# ML estimates for possibly hypothetical materials (not simulated directly)

Within ML-r²SCAN, V3Co2 (space group R-3m) is found to have a universal anisotropy of 0.31.